Approximate values from a learned model for possibly hypothetical materials:

We ran ML-r²SCAN+rVV10 on Se-As-In glass (36 at.% As and 14 at.% In, balance Se) (remark: a learned potential made the glass) and found that its E-modulus is 22.6 GPa.
We ran ML-r²SCAN+rVV10 on Te-S-Ge-Nb glass (34 at.% S, 16 at.% Ge and 10 at.% Nb, balance Te) (remark: a learned potential made the glass) and found that its E-modulus is 20.6 GPa.
We ran ML-r²SCAN+rVV10 on amorphous Si51Zn49 oxynitride with 55% N (remark: a learned potential made the glass) and found that its E-modulus is 134 GPa.
When SiBAlON glass (24.6 at.% Si, 8.7 at.% B, 4.5 at.% Al, 48.5 at.% O and 13.7 at.% N) is calculated with ML-r²SCAN+rVV10 (remark: a learned potential made the glass), the E-modulus is 88 GPa.
When amorphous Ag46Si6Te48 is calculated with ML-r²SCAN+rVV10 (remark: a learned potential made the glass), the E-modulus is 34.1 GPa.
We ran ML-r²SCAN+rVV10 on aluminum calcium phosphorus oxide glass (Ca/(Al+Ca+P) = 0.22, P/(Al+Ca+P) = 0.1) (remark: a learned potential made the glass) and found that its E-modulus is 104 GPa.
We ran ML-r²SCAN+rVV10 on silicon tellurium niobium oxide glass (Te/(Si+Te+Nb) = 0.23, Nb/(Si+Te+Nb) = 0.11) (remark: a learned potential made the glass) and found that its E-modulus is 58 GPa.
We ran ML-r²SCAN+rVV10 on LaZrSiON glass (20.4 at.% La, 12.1 at.% Zr, 5.3 at.% Si, 56 at.% O and 6.2 at.% N) (remark: a learned potential made the glass) and found that its E-modulus is 93 GPa.
When LaAlZnSiON glass (33.5 at.% La, 4.9 at.% Al, 4 at.% Zn, 1.8 at.% Si, 37.4 at.% O and 18.4 at.% N) is calculated with ML-r²SCAN+rVV10 (remark: a learned potential made the glass), the E-modulus is 78 GPa.
We ran ML-r²SCAN+rVV10 on bismuth niobium lanthanum lead oxide glass (Bi$_{0.76}$Nb$_{0.16}$La$_{0.05}$Pb$_{0.03}$O$_{1.645}$) (remark: a learned potential made the glass) and found that its E-modulus is 46.3 GPa.
We ran ML-r²SCAN+rVV10 on amorphous Ta84Ti9Ge7 oxide (remark: a learned potential made the glass) and found that its E-modulus is 92 GPa.
When SiHfON glass (28.6 at.% Si, 5.4 at.% Hf, 62 at.% O and 4 at.% N) is calculated with ML-r²SCAN+rVV10 (remark: a learned potential made the glass), the E-modulus is 78 GPa.
When Se-Ge-In glass (30 at.% Ge and 22 at.% In, balance Se) is calculated with ML-r²SCAN+rVV10 (remark: a learned potential made the glass), the E-modulus is 35.3 GPa.
When Se-Sb-Te-Pb glass (28 at.% Sb, 25 at.% Te and 12 at.% Pb, balance Se) is calculated with ML-r²SCAN+rVV10 (remark: a learned potential made the glass), the E-modulus is 21.0 GPa.
We ran ML-r2SCAN on glassy Ni-Pb-Zr-Nb (22 at.% Pb, 13 at.% Zr and 4 at.% Nb, balance Ni) (remark: a learned potential made the glass; the modulus is about 15% above a fully relaxed glass's) and found that its E-modulus is 69 GPa.
When LaZrON glass (36.7 at.% La, 3.6 at.% Zr, 54.3 at.% O and 5.4 at.% N) is calculated with ML-r²SCAN+rVV10 (remark: a learned potential made the glass), the E-modulus is 78 GPa.
We ran ML-r²SCAN+rVV10 on Si$_{0.164}$C$_{0.836}$:H glass (39 at.% H, density 1.723 g/cm³) (remark: a learned potential made the glass) and found that its E-modulus is 75 GPa.
When glassy Zr-B-Ti (18 at.% B and 16 at.% Ti, balance Zr) is calculated with ML-r2SCAN (remark: a learned potential made the glass; the modulus is about 15% above a fully relaxed glass's), the E-modulus is 87 GPa.
We ran ML-r²SCAN+rVV10 on zirconium potassium boron oxide glass (Zr$_{0.79}$K$_{0.14}$B$_{0.07}$O$_{1.755}$) (remark: a learned potential made the glass) and found that its E-modulus is 109 GPa.
We ran ML-r2SCAN on glassy W-B-Nb (16 at.% B and 15 at.% Nb, balance W) (remark: a learned potential made the glass; the modulus is about 15% above a fully relaxed glass's) and found that its E-modulus is 234 GPa.
We ran ML-r²SCAN+rVV10 on magnesium silicon aluminum oxide glass (Si/(Mg+Si+Al) = 0.4, Al/(Mg+Si+Al) = 0.09) (remark: a learned potential made the glass) and found that its E-modulus is 104 GPa.
We ran ML-r2SCAN on glassy Fe-B-Ta (24 at.% B and 4 at.% Ta, balance Fe) (remark: a learned potential made the glass; the modulus is about 15% above a fully relaxed glass's) and found that its E-modulus is 186 GPa.
When SiB$_{1.071}$C$_{5.071}$ glass (density 2.609 g/cm³) is calculated with ML-r²SCAN+rVV10 (remark: a learned potential made the glass), the E-modulus is 295 GPa.
We ran ML-r²SCAN+rVV10 on amorphous Hf87Co13 oxynitride with 38% N (remark: a learned potential made the glass) and found that its E-modulus is 159 GPa.
When SiNbBON glass (29.3 at.% Si, 8.7 at.% Nb, 1.6 at.% B, 15.7 at.% O and 44.7 at.% N) is calculated with ML-r²SCAN+rVV10 (remark: a learned potential made the glass), the E-modulus is 175 GPa.
We ran ML-r²SCAN+rVV10 on Te-In-Ge glass (27 at.% In and 25 at.% Ge, balance Te) (remark: a learned potential made the glass) and found that its E-modulus is 31.0 GPa.
We ran ML-r2SCAN on glassy Cu-Si-Zn-Zr (27 at.% Si, 22 at.% Zn and 17 at.% Zr, balance Cu) (remark: a learned potential made the glass; the modulus is about 15% above a fully relaxed glass's) and found that its E-modulus is 115 GPa.
We ran ML-r²SCAN+rVV10 on amorphous Al47Ti43Sr10 oxide (remark: a learned potential made the glass) and found that its E-modulus is 121 GPa.
We ran ML-r²SCAN+rVV10 on SiLaON glass (33.4 at.% Si, 3.7 at.% La, 44 at.% O and 18.9 at.% N) (remark: a learned potential made the glass) and found that its E-modulus is 109 GPa.
When amorphous Si52Zr48 oxide is calculated with ML-r²SCAN+rVV10 (remark: a learned potential made the glass), the E-modulus is 86 GPa.
We ran ML-r²SCAN+rVV10 on AlBON glass (32.7 at.% Al, 9.8 at.% B, 44.8 at.% O and 12.6 at.% N) (remark: a learned potential made the glass) and found that its E-modulus is 156 GPa.
We ran ML-r²SCAN+rVV10 on silicon barium germanium oxide glass (Ba/(Si+Ba+Ge) = 0.37, Ge/(Si+Ba+Ge) = 0.24) (remark: a learned potential made the glass) and found that its E-modulus is 52.7 GPa.